Learned estimates of DFT results for known or invented materials (not simulated directly):

| Formula | Method | Remark | Work of separation [J/m²] |
|---|---|---|---|
| SiC(110) (zinc blende type)/V(110) interface | ML-r²SCAN+rVV10 | this method failed a lab check | 4.57 |
| fluorite-type ThO2(111)/Au(111) interface | ML-r²SCAN+rVV10 | this method failed a lab check | 0.76 |
| Ta(110) on InTaO4(010) (wolframite structure) | ML-r²SCAN+rVV10 | this method failed a lab check | 2.76 |
| anti-anatase-type Mo2N(100)/Mg(0001) interface | ML-r²SCAN+rVV10 | this method failed a lab check | 2.21 |
| rutile-type MgF2(101)/Al(111) interface | ML-r²SCAN+rVV10 | this method failed a lab check | 0.38 |
| TiSi2(001) (C49 type)/Au(111) interface | ML-r²SCAN+rVV10 | this method failed a lab check | 2.56 |
| Au(001) on Bi2O3(010) (bismite structure) | ML-r²SCAN+rVV10 | this method failed a lab check | 0.65 |
| molybdenum disilicide-type WSi2(110)/Pt(111) interface | ML-r²SCAN+rVV10 | this method failed a lab check | 4.78 |
| tungsten carbide-type MoC(10−11)/Cu(001) interface | ML-r²SCAN+rVV10 | this method failed a lab check | 3.28 |
| Ta(110) on CaMoO4(112) (scheelite structure) | ML-r²SCAN+rVV10 | this method failed a lab check | 2.18 |
| orthorhombic perovskite-type LaInO3(001)/Sb(0001) interface | ML-r²SCAN+rVV10 | this method failed a lab check | 0.50 |
| TiAl-terminated antiperovskite-type Ti3AlN(001)/Al(001) interface | ML-r²SCAN+rVV10 | this method failed a lab check | 2.71 |
| lithium metasilicate-type Li2SiO3(100)/Al(111) interface | ML-r²SCAN+rVV10 | this method failed a lab check | 0.41 |
| Al3Sc(111) on LaAlO3(11−20) (rhombohedral perovskite structure) | ML-r²SCAN+rVV10 | this method failed a lab check | 1.28 |
| β-YF3-type YF3(010)/Al(111) interface | ML-r²SCAN+rVV10 | this method failed a lab check | 0.26 |
| rhenium diboride-type ReB2(11−20)/Rh(001) interface | ML-r²SCAN+rVV10 | this method failed a lab check | 5.65 |
| Ga(010) on B-ended VB2(0001) (aluminium diboride structure) | ML-r²SCAN+rVV10 | this method failed a lab check | 2.41 |
| paratellurite-type TeO2(101)/Ag(111) interface | ML-r²SCAN+rVV10 | this method failed a lab check | 0.55 |
| NiAl(110) on LaInO3(100) (orthorhombic perovskite structure) | ML-r²SCAN+rVV10 | this method failed a lab check | 1.80 |
| CuAl2-type Ni2B(112)/K(110) interface | ML-r²SCAN+rVV10 | this method failed a lab check | 1.40 |
| Mo-terminated A15-type Mo3Si(001)/Cu(111) interface | ML-r²SCAN+rVV10 | this method failed a lab check | 3.40 |
| rutile-type MgF2(100)/Pb(111) interface | ML-r²SCAN+rVV10 | this method failed a lab check | 0.21 |
| zabuyelite-type Li2CO3(001)/Ag(001) interface | ML-r²SCAN+rVV10 | this method failed a lab check | 0.39 |
| TiAl-terminated antiperovskite-type Ti3AlC(001)/Ag(111) interface | ML-r²SCAN+rVV10 | this method failed a lab check | 2.33 |